Surrogate-model predictions

estimated r2SCAN+rVV10 predicts that the LiZn(100)/K$_{3}$Bi(0001) interface (remark: this method failed a lab check: work of separation) has a work of separation of 0.55 J/m².

estimated r2SCAN+rVV10 gives the NbSe$_{3}$(001)/BaTe$_{2}$(112) interface (remark: this method failed a lab check: work of separation) a work of separation of 0.57 J/m².